ML-DFT (r2SCAN) gives an orthorhombic Ge3 Mg3 Ru8(130) slab in #71 a surface energy γ of 1.67 J/m2.
an ML model of a dielectric-dependent hybrid + SOC gives a β-AlIn0.5Ga0.5O3/β-(Al0.25Ga0.75)2O3 heterostructure (substrate: β-Al1.25Ga0.75O3(001)) (remark: this method failed a lab check) a CBO (second layer relative to the first layer) of 0.42 eV.
ML-DFT (r2SCAN) gives Ta at infinite dilution in cubic Ni in #225 a solution energy referenced to the solute's elemental chemical potential of -0.98 eV.
ML-r²SCAN with HSE06 band edges gives a V(Zn) center in orthorhombic ordered Hg0.5Zn0.5Se in #33 (at the chemical potential limit most favorable to the defect) (remark: further charges may be stable) a defect formation enthalpy with the Fermi energy at midgap of 1.23 eV.
ML-DFT (r2SCAN) predicts that monoclinic Ag4 As3 La3 Sc3 Zr1 in #7 has a plasma frequency of 1.96 eV.
ML-DFT (r2SCAN) predicts that Rb2Cr2S7 in P-1 has an ε_∞ of 5.71.
ML-DFT (r2SCAN) predicts that a dilute Sb solute in Pd in Im-3m has a solution energy referenced to the solute's elemental chemical potential of -1.69 eV.
ML-hybrid DFT (HSE06) gives tetragonal Al2 Li1 Se4 Tl1 in #82 an estimated E_g of 2.77 eV.
ML-r²SCAN+rVV10 predicts that an orthorhombic Ba3 In1 O1(110) slab in #74 has an electron work function of 2.42 eV.
ML-HSE06 + SOC predicts that a MgZnO (31.25% Mg)/AlGaN (37.5% Al) heterostructure (substrate: Al0.875Ga0.125N(0001)) (remark: this method failed a lab check) has a VBO (first layer relative to the second layer) of 0.12 eV.
ML-hybrid DFT (HSE06) gives Te0.66Sb0.19S0.09As0.06 glass (remark: a learned potential made the glass) an estimated bandgap energy with band tails omitted of 1.20 eV.
ML-r²SCAN+rVV10 gives a monoclinic Cr3 Cs2 Te6(101) slab in #12 an electron work function of 4.06 eV.
ML-DFT (r2SCAN) predicts that an orthorhombic Cu1 Sr2(101) slab in #62 has an electron work function of 2.59 eV.
ML-DFT (r2SCAN) predicts that the (110) surface of Sr2InF8 in C2/m (from the bulk band edges) has an E_vac − E_VBM of 8.05 eV.
ML-HSE06 + SOC gives a SiGe (21.875% Ge)/Ge heterostructure (substrate: Si0.25Ge0.75(001)) (remark: this method failed a lab check) a CBO (second layer relative to the first layer) of 0.56 eV.
ML-DFT (r2SCAN) predicts that a hexagonal Co3 Pd1 Sb4(10-10) slab in #194 has a surface energy γ of 1.06 J/m2.